Source of all values: a machine-learned model estimating the named method's output, not calculations or measurements. Some random noise has been added.

Checked the ML-predicted r2SCAN relaxed separation work (lower of the values for leaving the impurity on the film or on the substrate) for the Rh(001)/ZrSiO4(101) (zircon structure) junction incorporating an amount of F equivalent to 2/3 ML (remark: not checked against measurements) and got about 0.61 J/m².
Question: For the Rh (fcc)/Si(111) interface with a single Mn interstitial (remark: an idealized interface), what is the best-site segregation energy (interface minus semiconductor interior) in ML-predicted r2SCAN? Answer: -3.10 eV.
[ML-predicted HSE06] The binding energy (energy released when two neutral defects form a neutral pair) for a single Br atom replacing Ge with the Sb-on-Si substitution as its nearest neighbour in SiGe (F-43m) is 1.3 eV.
As for one Mn atom in an interstitial position as a nearest neighbour of Y on the Ge sublattice in Ge (Fd-3m), the binding energy (separated minus paired, all defects neutral) with ML-predicted HSE06 comes out at 1.89 eV.
[ML-predicted r2SCAN] The interfacial segregation energy for Sc at an interstitial site at the Si(001) face beneath a layer of amorphous SnO2 (remark: an idealized interface; a learned potential made the glass) is -4.8 eV.
For Zn at an interstitial site at the buried interface of CaSi-covered Ge(001) (remark: an idealized interface), the segregation energy (best interface site versus semiconductor bulk, negative values favour pile-up) expected from ML-predicted r2SCAN is -2.4 eV.
With ML-predicted r2SCAN+rVV10, the relaxed work of separation (cost per unit area of detaching the film, with the impurity on the more favourable face) for the Al3Sc(111)/anti-CdI2-type Ta2C(0001) boundary decorated with an amount of N equivalent to 0.31 ML (remark: this method has passed no lab check, and failed one on pairs that react) is 3.3 J/m².
With the ML-predicted r2SCAN+rVV10 functional, the relaxed separation energy per unit area for Ni(001) on ZrO2(-111) (baddeleyite structure) with C at an areal density of 4.5 nm^-2 where the two meet (remark: this method failed a lab check: a work of adhesion's change between two substrates) works out to 1.03 J/m².
